ML-r2SCAN gives tetragonal MgHfWN4 (magnesium hafnium tungsten nitride) [P4_122, no. 91] (at 300 K) an isotopically pure lattice thermal conductivity of 13 W/(m K). ML-HSE06+SOC predicts that Ge0.875Sn0.125/Si0.71875Ge0.28125 on Si0.75Ge0.25(110) (remark: this method failed a lab check) has an electron barrier from the first layer into the second of 0.1 eV.